ML-HSE06 gives orthorhombic KMg4P3 [Cmcm] an ε∞ of 6.13.